Output of a DFT surrogate for materials that may not exist.

## CaMg₅(CO₃)(PO₄)₃(ONa) (P-1, #2)
ML-r2SCAN+rVV10 results
m_h*: 14.4 m₀

## C₅H₁₀BrN₃O (P-1, #2)
ML-r2SCAN+rVV10 results
m_h*: 7.2 m₀

## Sr₃Ce₂HfP₆ (C2/m, #12)
ML-r2SCAN+rVV10 results
m_h*: 0.90 m₀

## Na₃In₃RuO₈ (R-3m, #166)
ML-r2SCAN results
m_h*: 4.9 m₀

## WO2(H2YO4)2·H2O (C2/c)
ML-r2SCAN+rVV10 results
m_h*: 10.5 m₀

## Sr4Ca6SnPdO14 (P-1)
ML-r2SCAN results
m_h*: 4.2 m₀

## SrMgU₂O₈ (R-3m, #166)
ML-r2SCAN results
m_h*: 2.15 m₀

## NaSi₂P₃ (Cmc2₁, #36)
ML-r2SCAN+rVV10 results
m_h*: 0.84 m₀

## Fr₂CuBrCl₆ (I4/mmm, #139)
ML-r2SCAN+rVV10 results
m_h*: 0.86 m₀

## CuTeBrCl₄ (C2, #5)
ML-r2SCAN+U results
m_h*: 3.5 m₀

## Rb3Ca2HgF9 (P-3m1)
ML-r2SCAN results
m_h*: 7.0 m₀

## ZnNiAs₂O₇ (P2₁/c, #14)
ML-r2SCAN+rVV10 results
m_h*: 10.3 m₀

## Cs₃Au₃Bi₂ (Ibam, #72)
ML-r2SCAN results
m_h*: 0.91 m₀

## SrLa2Ga2O7 (Ama2)
ML-r2SCAN results
m_h*: 2.44 m₀

## RbTlCr₂Se₄ (R3m, #160)
ML-r2SCAN results
m_h*: 1.28 m₀

## Ca₃UN₄ (P2/c, #13)
ML-r2SCAN results
m_h*: 2.76 m₀

## PmZn3As3 (Pnma)
ML-r2SCAN results
m_h*: 0.40 m₀

## C₃H₁₆F₇As (P6₃, #173)
ML-r2SCAN+rVV10 results
m_h*: 11.7 m₀

## Dy₄MgS₇ (C2/m, #12)
ML-HSE06 with spin-orbit coupling where it matters, averaged at 300 K, over all directions results
⟨m_h*⟩ (HSE06): 0.80 m₀

## RaY₂O₄ (P-1, #2)
ML-r2SCAN+rVV10, averaged at 300 K results
mean hole effective mass m_h*: 3.4 m₀

## NaZnZr₂F₁₁ (C2/m, #12)
ML-r2SCAN results
m_h*: 6.8 m₀

## AgTaO₃ (R-3, #148)
ML-r2SCAN results
m_h*: 2.77 m₀

## Sr3CoNbO7 (Cm)
ML-r2SCAN+U results
m_h*: 0.88 m₀

## CaLa₂S₄ (Pnma, #62)
ML-r2SCAN+rVV10 results
m_h*: 1.38 m₀

## Rb₃Ti₅Al₄Cl₂₅ (P3₁21, #152)
ML-r2SCAN+U+rVV10 results
m_h*: 24.3 m₀

## C₂₄H₁₀N₂K₂O₁₈Zn₄ (C2/m, #12)
ML-r2SCAN+rVV10 results
m_h*: 13.6 m₀

## Li₇VS₄O₂ (P2₁/c, #14)
ML-r2SCAN results
m_h*: 2.24 m₀

## In₄ZrTiSe₁₀ (P1, #1)
ML-r2SCAN+rVV10 results
m_h*: 0.83 m₀

## BaLaAgTe₂O (Cmcm, #63)
ML-r2SCAN+rVV10 results
m_h*: 0.63 m₀

## MoV₂Se₄ (C2/m, #12)
ML-HSE06 results
m_h*: 0.89 m₀

## K₂Cu₂CeS₄ (C2/m, #12)
ML-r2SCAN results
m_h*: 1.64 m₀

## MnSbF₅ (P1, #1)
ML-r2SCAN+rVV10 results
m_h*: 6.8 m₀